According to ML-r2SCAN with HSE06 band edges, an O self-interstitial in Mg7VO8 [P4/mmm] (at the chemical potential limit most favorable to the defect) (remark: further charges may be stable) has a defect formation energy E^f for a mid-gap Fermi level of 3.57 eV.
According to an ML model of the study of a defect (r2SCAN+rVV10, against HSE06's band edges, with one trapped carrier's self-interaction removed), La on Hg's site in Hg3Te2S [Cc] (remark: further charges may be stable) has a ΔE_f of the defect at midgap under optimal growth conditions for its formation of 1.11 eV.
According to ML-r2SCAN+rVV10 with HSE06 band edges, S at the As position in GeAs (germanium arsenide) [P6322] (at the chemical potential limit most favorable to the defect) (remark: further charges may be stable) has a defect formation energy E^f for a mid-gap Fermi level of 1.14 eV.
At the ML-r2SCAN+rVV10 with HSE06 band edges level, As at the Se position in La10Se19 [P42/n] (at the chemical potential limit most favorable to the defect) (remark: further charges may be stable) shows a defect formation energy E^f for a mid-gap Fermi level of 0.32 eV.